# ML estimates (not calculations)

Calculations on InO3Zn9(001) surface in C2/m with ML-DFT (r2SCAN) yield an adsorption energy E_ads of O at the r2SCAN level of 0.8 eV. Calculations on Co7Cu16Ir(021) surface in Cmmm with an ML model of the study of adsorption in HSE06+D4 (starting from r2SCAN's structures) yield a C adsorption energy (HSE06+D4) of 2.5 eV.